Estimated by a model fitted to DFT

* CuAu(101)/Mo5Ge3(110) interface: ML-predicted r²SCAN+rVV10 interface separation energy 3.06 J/m2
* HoRh(110)/Mo2C(010) interface: ML-predicted r²SCAN+rVV10 interface separation energy 3.57 J/m2